InAlAs (87.5% In)/In0.25Al0.75P0.25Sb0.75 heterojunction, pseudomorphic on InP(001) by ML-HSE06 + SOC (remark: this method failed a lab check) -> Ev(In0.875Al0.125As) - Ev(In0.25Al0.75P0.25Sb0.75) -0.35 eV
trigonal Ca3Cu2P4Zn2 (space group P-3m1, #164), at 300 K by ML-r2SCAN -> phonon thermal conductivity of the isotopically pure crystal 5.8 W/mK
triclinic B6O12Re (space group P-1, #2) by ML-r2SCAN -> bulk modulus K 29.2 GPa
platinum, phosphorus dissolved at low concentration by ML-r2SCAN -> enthalpy of solution from the pure element 0.37 eV
tetragonal Ni2B(110) on top of enargite Cu3AsS4(010) by ML-r2SCAN+rVV10 (remark: this method failed a lab check) -> work of separation 2.65 J m⁻²
rhombohedral Hf2NaO6Sm (space group R3, #146) by ML-r2SCAN -> CBM effective mass 0.95 m_0
melt-quenched amorphous Mg0.5Al0.5O1.25 by ML-r2SCAN+rVV10 (remark: a learned potential made the glass) -> E-modulus 134 GPa
melt-quenched amorphous SiAlBOxNy (Si:Al:B = 59:35:6, O:N = 50:50) by ML-r2SCAN+rVV10 (remark: a learned potential made the glass) -> energy of formation -2.00 eV/atom
rhombohedral CuGaO2(11-20) covered by hexagonal Ru(0001) by ML-r2SCAN+rVV10 with HSE06 band edges (remark: this method failed a lab check) -> barrier height ΦBn 1.04 eV
amorphous Si67W20Al13 oxynitride with 85% N by ML-r2SCAN with HSE06's shift (remark: a learned potential made the glass; this method failed a lab check) -> estimated Tauc optical gap 3.49 eV
tetragonal Al2BaO6Sr2 (space group I4/mmm, #139) by ML-r2SCAN -> estimated bandgap energy 2.71 eV
tetragonal GaPtRh (space group P4/mcc, #124) by ML-r2SCAN -> bulk modulus K 223 GPa
orthorhombic CsCuTe3U (space group Cmcm, #63) by ML-r2SCAN -> shear modulus 13.8 GPa
(0001)-oriented rhombohedral ordered SiAs0.5P0.5 surface (space group R3m, #160), from the bulk band edges by ML-HSE06 -> VBM depth below vacuum 5.26 eV
(110)-oriented tetragonal CdRb2Se4Sn surface (space group I-4, #82) by ML-r2SCAN -> VBM depth below vacuum 4.51 eV
amorphous Al38Hf37Ti25 oxide by ML-r2SCAN+rVV10 (remark: a learned potential made the glass) -> E-modulus 146 GPa
(001)-oriented tetragonal GaIr2SiSr surface (space group P4/nmm, #129) by ML-r2SCAN -> surface energy γ 1.32 J m⁻²
(001)-oriented tetragonal B6Fe19Mn3Sb5Ti6 surface (space group I4/mcm, #140) by ML-r2SCAN -> Ead of F using r²SCAN -1.05 eV
orthorhombic BeGeP5SbZn2 (space group Imm2, #44), at 300 K by ML-r2SCAN -> phonon thermal conductivity of the isotopically pure crystal 34 W/mK
trigonal Cd2Sb2Sr (space group P-3m1, #164) by ML-r2SCAN -> isotopically pure average lattice thermal conductivity at 300 K (r2SCAN, BTE) 2.34 W/mK
(021)-oriented orthorhombic Rb2S4Zn3 surface (space group Ibam, #72) by an ML model of the study of adsorption in HSE06+D4 (starting from r2SCAN's structures) -> HSE06-D4 adsorption energy of OH 1.33 eV
rhombohedral Ag2F15Fe3Na5 (space group R-3m, #166) by ML-r2SCAN+U -> bulk modulus K 61 GPa
amorphous Si44N35Zr21 oxynitride with 59% N by ML-r2SCAN+rVV10 (remark: a learned potential made the glass) -> E-modulus 162 GPa
trigonal BaO4Zn3 (space group P-3m1, #164), neutral vacancy on the O sublattice, O-rich by ML-r2SCAN+rVV10 -> defect formation energy 3.96 eV